{"formula": "AgMg(110)/VB(111) (CrB type)", "xc": "ML-r2SCAN+rVV10", "remark": "this method failed a lab check", "Wad (capped at 2γ_metal) [J/m²]": 2.14}
{"formula": "TiN(001) on BaO(001) (rock salt structure)", "xc": "ML-r2SCAN+rVV10", "remark": "this method failed a lab check", "Wad (capped at 2γ_metal) [J/m²]": 0.79}
{"formula": "Ni(111)/LiTaO3(11−20) (lithium niobate type)", "xc": "ML-r2SCAN+rVV10", "remark": "this method failed a lab check", "Wad (capped at 2γ_metal) [J/m²]": 1.50}
{"formula": "Ni(111)/Mg-ended MgB2(0001) (aluminium diboride type)", "xc": "ML-r2SCAN+rVV10", "remark": "this method failed a lab check", "Wad (capped at 2γ_metal) [J/m²]": 3.60}
{"formula": "Ru(0001)/CaO(110) (rock salt type)", "xc": "ML-r2SCAN+rVV10", "remark": "this method failed a lab check", "Wad (capped at 2γ_metal) [J/m²]": 1.66}
{"formula": "Sr(111) on BaF2(111) (fluorite structure)", "xc": "ML-r2SCAN+rVV10", "remark": "this method failed a lab check", "Wad (capped at 2γ_metal) [J/m²]": 0.440}
{"formula": "Tl(0001)/Ti-ended Ti2SnC(0001) (211 MAX type)", "xc": "ML-r2SCAN+rVV10", "remark": "this method failed a lab check", "Wad (capped at 2γ_metal) [J/m²]": 0.93}
{"formula": "Mo(110)/MoSi2(001) (molybdenum disilicide type)", "xc": "ML-r2SCAN+rVV10", "remark": "this method failed a lab check", "Wad (capped at 2γ_metal) [J/m²]": 4.80}
{"formula": "V(110)/Zr-ended CaZrO3(010) (orthorhombic perovskite type)", "xc": "ML-r2SCAN+rVV10", "remark": "this method failed a lab check", "Wad (capped at 2γ_metal) [J/m²]": 2.32}
{"formula": "Zn(0001)/NbO(110) (niobium monoxide type)", "xc": "ML-r2SCAN+rVV10", "remark": "this method failed a lab check", "Wad (capped at 2γ_metal) [J/m²]": 1.17}
{"formula": "La(001)/Zr-ended SrZrO3(010) (orthorhombic perovskite type)", "xc": "ML-r2SCAN+rVV10", "remark": "this method failed a lab check", "Wad (capped at 2γ_metal) [J/m²]": 1.69}
{"formula": "Ca(111) on VB(111) (CrB structure)", "xc": "ML-r2SCAN+rVV10", "remark": "this method failed a lab check", "Wad (capped at 2γ_metal) [J/m²]": 1.13}
{"formula": "Au(111) on S-ended Ti2SC(0001) (211 MAX structure)", "xc": "ML-r2SCAN+rVV10", "remark": "this method failed a lab check", "Wad (capped at 2γ_metal) [J/m²]": 1.26}
{"formula": "Ag(111)/CaMoO4(001) (scheelite type)", "xc": "ML-r2SCAN+rVV10", "remark": "this method failed a lab check", "Wad (capped at 2γ_metal) [J/m²]": 0.484}
{"formula": "Os(0001)/N-ended Ta2N(−12−11) (ε-Fe2N type)", "xc": "ML-r2SCAN+rVV10", "remark": "this method failed a lab check", "Wad (capped at 2γ_metal) [J/m²]": 4.19}
{"formula": "Al(111)/NbSi2(11−21) (C40 type)", "xc": "ML-r2SCAN+rVV10", "remark": "this method failed a lab check", "Wad (capped at 2γ_metal) [J/m²]": 2.06}
{"formula": "Ag(001)/LiNbO3(11−20) (lithium niobate type)", "xc": "ML-r2SCAN+rVV10", "remark": "this method failed a lab check", "Wad (capped at 2γ_metal) [J/m²]": 0.65}
{"formula": "NiAl(110) on Nb2O5(111) (B-type pentoxide structure)", "xc": "ML-r2SCAN+rVV10", "remark": "this method failed a lab check", "Wad (capped at 2γ_metal) [J/m²]": 1.01}
{"formula": "Fe(110)/HfGeO4(001) (scheelite type)", "xc": "ML-r2SCAN+rVV10", "remark": "this method failed a lab check", "Wad (capped at 2γ_metal) [J/m²]": 1.82}
{"formula": "Pd(111) on Si3N4(0001) (α-silicon nitride structure)", "xc": "ML-r2SCAN+rVV10", "remark": "this method failed a lab check", "Wad (capped at 2γ_metal) [J/m²]": 2.25}
{"formula": "W(110)/MgO(001) (rock salt type)", "xc": "ML-r2SCAN+rVV10", "remark": "this method failed a lab check", "Wad (capped at 2γ_metal) [J/m²]": 0.89}
{"formula": "Sr(111)/PtSi(111) (MnP type)", "xc": "ML-r2SCAN+rVV10", "remark": "this method failed a lab check", "Wad (capped at 2γ_metal) [J/m²]": 0.85}
{"formula": "Re(0001)/B-ended ScB2(11−21) (aluminium diboride type)", "xc": "ML-r2SCAN+rVV10", "remark": "this method failed a lab check", "Wad (capped at 2γ_metal) [J/m²]": 5.2}
{"formula": "K(110)/AlF3(01−12) (rhombohedral trifluoride type)", "xc": "ML-r2SCAN+rVV10", "remark": "this method failed a lab check", "Wad (capped at 2γ_metal) [J/m²]": 0.275}